Surrogate-model predictions

According to estimated HSE06, the first-neighbour pair formed by Be occupying one Al site and the Li_i defect in alpha-Al2O3 has a binding energy (positive if they attract) (Be_Al(+1) + Li_i(+1) → Be_Al–Li_i(+2)) of 0.2 eV.
At the ML-estimated HSE06 level, a complex of a Sc atom occupying a Zr site and Si replacing a Zr atom in Hf0.5Zr0.5O2 in hafnia's polar orthorhombic form, with Hf and Zr in alternate (001) planes shows an energy released by the reaction Sc_Zr(-1) + Si_Zr(0) → Sc_Zr–Si_Zr(-1) of 0.18 eV.